Surrogate-model predictions

Zr(0001) on Na2O(111) (antifluorite structure) by surrogate r²SCAN+rVV10 (remark: this method failed a lab check: a work of adhesion's change between two substrates) => work of separation 0.7 J/m²
Ir(001) on Nb2C(0001) by surrogate r²SCAN+rVV10 (remark: this method has passed no lab check, and failed one on pairs that react) => work of separation 6.98 J/m²
cubic LaP(100) covered by tetragonal CdZnTe2(100) [zincblende (110)] by surrogate r²SCAN+rVV10 => work of separation 0.83 J/m²
hexagonal NbN(10-10) covered by tetragonal NbP(001) by surrogate r²SCAN+rVV10 => work of separation 3.9 J/m²
cubic CdSe(111)A covered by hexagonal BN(0001) by surrogate r²SCAN+rVV10 => work of separation 0.24 J/m²
Mo(110) on SrMoO4(001) by surrogate r²SCAN+rVV10 (remark: this method failed a lab check: a work of adhesion's change between two substrates) => work of separation 1.52 J/m²
Pnma Pd3B(001) on Pnma GdAlO3(001) by surrogate r²SCAN+rVV10 (remark: this method failed a lab check: work of separation) => work of separation 2.1 J/m²
CuPd(110) on C(0001) (graphite structure) by surrogate r²SCAN+rVV10 (remark: this method failed its lab check) => work of separation 0.54 J/m²
orthorhombic FeAl6(001) covered by cubic Cr(110) by surrogate r²SCAN+rVV10 => work of separation 3.76 J/m²
trigonal ZrSe2(0001) covered by cubic TmIn3(100) by surrogate r²SCAN+rVV10 (remark: this method failed a lab check: work of separation) => work of separation 1.13 J/m²
CuAu(101) on RuB2(110) by surrogate r²SCAN+rVV10 (remark: this method has passed no lab check, and failed one on pairs that react) => work of separation 2.93 J/m²
hexagonal BeO(10-10) covered by cubic SrMg(100) by surrogate r²SCAN+rVV10 (remark: this method failed a lab check: work of separation) => work of separation 0.96 J/m²